Estimates for ideal, clean interfaces

| Formula | Theory | Remark | Work of separation [J m-2] |
|---|---|---|---|
| Pt3Sn (111) bonded to barium fluoride (111) | estimated r2SCAN+rVV10 | this method failed a lab check: a work of adhesion's change between two substrates | 0.51 |